ML estimates for possibly hypothetical materials (not first-principles results):

When a CuAg/Al2O3 gate stack is calculated with ML-r2SCAN meta-GGA (remark: a learned potential made the glass; this method failed a lab check), the effective work function is 4.07 eV.
We ran ML-r2SCAN meta-GGA on a HfZr/SiO2 gate stack (remark: a learned potential made the glass; this method failed a lab check) and found that its effective work function is 3.69 eV.
We ran ML-r2SCAN meta-GGA on NiSc on amorphous HfO2 with 2 O/nm² between them (remark: a learned potential made the glass; this method failed a lab check) and found that its effective work function is 3.50 eV.
We ran ML-r2SCAN meta-GGA on a FeIn/SiO2 gate stack (remark: a learned potential made the glass; this method failed a lab check) and found that its effective work function is 4.13 eV.
We ran ML-r2SCAN meta-GGA on a MgLa/Al2O3 gate stack (remark: a learned potential made the glass; this method failed a lab check) and found that its effective work function is 3.38 eV.
When a Hf3Lu/HfO2 gate stack, interfacial oxygen 4.5 nm⁻² is calculated with ML-r2SCAN meta-GGA (remark: a learned potential made the glass; this method failed a lab check), the effective work function is 3.42 eV.
When a crystalline Hf3TaC4/Al2O3 gate stack, interfacial oxygen 4.5 nm⁻² is calculated with ML-r2SCAN meta-GGA (remark: a learned potential made the glass; this method failed a lab check), the effective work function is 3.73 eV.
We ran ML-r2SCAN meta-GGA on BaNi on amorphous HfSiO4 (remark: a learned potential made the glass; this method failed a lab check) and found that its effective work function is 3.64 eV.
When a crystalline Rh3W/ZrO2 gate stack, interfacial oxygen 4.5 nm⁻² is calculated with ML-r2SCAN meta-GGA (remark: a learned potential made the glass; this method failed a lab check), the effective work function is 4.89 eV.
When a Ta3Ir/Al2O3 gate stack is calculated with ML-r2SCAN meta-GGA (remark: a learned potential made the glass; this method failed a lab check), the effective work function is 3.94 eV.
We ran ML-r2SCAN meta-GGA on a crystalline MoZrC2/HfO2 gate stack, interfacial oxygen 7 nm⁻² (remark: a learned potential made the glass; this method failed a lab check) and found that its effective work function is 4.11 eV.
When an Y3Be/ZrO2 gate stack is calculated with ML-r2SCAN meta-GGA (remark: a learned potential made the glass; this method failed a lab check), the effective work function is 3.59 eV.
We ran ML-r2SCAN meta-GGA on a Pt3Ni/ZrO2 gate stack, interfacial oxygen 7 nm⁻² (remark: a learned potential made the glass; this method failed a lab check) and found that its effective work function is 6.02 eV.
When a BeCa/HfO2 gate stack is calculated with ML-r2SCAN meta-GGA (remark: a learned potential made the glass; this method failed a lab check), the effective work function is 3.24 eV.
When a Sb3Ti/HfO2 gate stack is calculated with ML-r2SCAN meta-GGA (remark: a learned potential made the glass; this method failed a lab check), the effective work function is 4.30 eV.
When CaZn on amorphous HfO2 is calculated with ML-r2SCAN meta-GGA (remark: a learned potential made the glass; this method failed a lab check), the effective work function is 3.25 eV.
When a W3Pb/HfO2 gate stack is calculated with ML-r2SCAN meta-GGA (remark: a learned potential made the glass; this method failed a lab check), the effective work function is 4.24 eV.
We ran ML-r2SCAN meta-GGA on a crystalline Zr3TaN4/HfO2 gate stack, interfacial oxygen 2 nm⁻² (remark: a learned potential made the glass; this method failed a lab check) and found that its effective work function is 3.91 eV.
When an OsRe/Al2O3 gate stack, interfacial oxygen 4.5 nm⁻² is calculated with ML-r2SCAN meta-GGA (remark: a learned potential made the glass; this method failed a lab check), the effective work function is 5.10 eV.
When an IrTc/Al2O3 gate stack, interfacial oxygen 4.5 nm⁻² is calculated with ML-r2SCAN meta-GGA (remark: a learned potential made the glass; this method failed a lab check), the effective work function is 5.33 eV.
We ran ML-r2SCAN meta-GGA on a largely disordered MgY/HfO2 gate stack (remark: a learned potential made the glass; this method failed a lab check) and found that its effective work function is 3.31 eV.
We ran ML-r2SCAN meta-GGA on a Pd/Al2O3 gate stack, interfacial oxygen 7 nm⁻² (remark: a learned potential made the glass; this method failed a lab check) and found that its effective work function is 6.46 eV.
We ran ML-r2SCAN meta-GGA on a Pt3Re/ZrO2 gate stack (remark: a learned potential made the glass; this method failed a lab check) and found that its effective work function is 4.83 eV.
When a crystalline CoC/SiO2 gate stack is calculated with ML-r2SCAN meta-GGA (remark: a learned potential made the glass; this method failed a lab check), the effective work function is 4.46 eV.